Machine-learning estimates, not calculations

| Compound | Space group | System | Theory | Remark | Result |
|---|---|---|---|---|---|
| bixbyite In₂O₃ | - | Cuᵢ–Ti(In) | ML-estimated HSE | shallow levels aren't counted | ε(3+/2+) − Ev 1.08 eV |
| monoclinic HfO₂ | - | Fᵢ–Nb(Hf) | ML-estimated HSE | shallow levels aren't counted | ε(1+/0) − Ev 0.9 eV |
| monoclinic ZrO2 | P21/c | vacancy of O next to a vacancy of O | ML-estimated HSE | shallow levels aren't counted | ε(4+/3+) − Ev 3.44 eV |
| 4H-SiC | P63mc | Al on Si's site next to Fe on Si's site | ML-predicted HSE | shallow levels aren't counted | ε(1+/0) − Ev 0.12 eV |
| BN | F-43m | Al on B's site next to P on N's site | ML-HSE | shallow levels aren't counted | ε(1+/0) − Ev 0.81 eV |
| corundum (Al₂O₃) | - | Sn(Al)–Cl(O) | estimated HSE | shallow levels aren't counted | ε(2+/0) − Ev 5.12 eV |